Ta2NbAg9S12 (tantalum niobium silver sulfide) [C2, monoclinic] by ML-DFT-r2SCAN => clamped-ion permittivity ε_∞ computed with the r2SCAN functional 5.30